Machine-learning estimates, not calculations

formula & symmetry & system & method & remark & result \\
\hline
IGZO & No. 10 & complex of a substitutional zirconium impurity at the indium site and a substitutional lithium impurity at the indium site, ordered alloy & ML-estimated HSE06 & - & binding energy (positive if they attract) (between neutral defects) 2.87 eV \\
hafnium oxide & No. 29 & interstitial cobalt (Co_i) diffusion, polar orthorhombic, q = +1 & ML-estimated HSE06 & - & migration barrier 2.04 eV \\
tetragonal rutile tin dioxide & - & complex of a substitutional beryllium impurity at the tin site and a substitutional aluminum impurity at the tin site & ML-HSE06 & shallow levels aren't counted & transition level below conduction band (+2/+1) 2.84 eV \\
wurtzite GaN & P63mc & Nb on Ga's site next to Y on Ga's site & ML-predicted HSE06 & shallow levels aren't counted & transition level above valence band (+1/0) 2.72 eV \\
α-quartz germanium dioxide & - & complex of a substitutional nitrogen impurity at the oxygen site and a substitutional magnesium impurity at the germanium site & ML-predicted HSE06 & - & binding energy (positive if they attract) (Fermi level at the conduction band's bottom) -1.98 eV \\
4H-silicon carbide & No. 186 & complex of a substitutional oxygen impurity at the carbon site and a substitutional arsenic impurity at the carbon site & surrogate HSE06 & - & binding energy (positive if they attract) (As_C(+1) + O_C(0) → As_C–O_C(+1)) 1.06 eV \\
2H-tungsten disulfide & - & complex of the cobalt interstitial and a substitutional tantalum impurity at the tungsten site & surrogate HSE06 & - & binding energy (positive if they attract) (Ta_W(-1) + Co_i(+1) → Ta_W–Co_i(0)) 0.59 eV \\
sapphire (alumina) & - & complex of a substitutional gallium impurity at the oxygen site and a substitutional iron impurity at the aluminum site & surrogate HSE06 & shallow levels aren't counted & transition level above valence band (+4/+3) 2.08 eV \\
NiSi & Pnma & Ru migration by the vacancy mechanism, orthorhombic, on Si's site, paired with a vacancy of Si & ML-predicted r2SCAN & - & migration barrier 1.85 eV \\
zincblende gallium antimonide & No. 216 & complex of the nickel interstitial and a gallium interstitial & estimated HSE06 & shallow levels aren't counted & transition level above valence band (+3/+1) 0.01 eV \\
cuprous oxide & No. 224 & interstitial phosphorus (P_i) diffusion, cuprite, q = +5 & estimated HSE06 & - & migration barrier 1.51 eV \\
α-quartz silica & No. 154 & complex of a substitutional tin impurity at the silicon site and a substitutional lutetium impurity at the silicon site & ML-HSE06 & shallow levels aren't counted & transition level above valence band (0/-1) 2.22 eV \\
zincblende gallium arsenide & No. 216 & complex of a gallium vacancy defect and an arsenic-on-gallium antisite defect & ML-estimated HSE06 & shallow levels aren't counted & transition level above valence band (-1/-2) 1.19 eV \\
HfZrO4 & Pc & vacancy of Hf next to interstitial Be, an ordered alloy & ML-estimated HSE06 & - & binding energy (positive if they attract) (between neutral defects) 8.22 eV \\
wurtzite zinc oxide & - & complex of a zinc interstitial and a substitutional fluorine impurity at the oxygen site & surrogate HSE06 & shallow levels aren't counted & transition level above valence band (+3/+1) 2.13 eV \\
zinc sulfide & No. 216 & interstitial tantalum (Ta_i) diffusion, zinc-blende, q = +2 & estimated r2SCAN & - & migration barrier 1.22 eV \\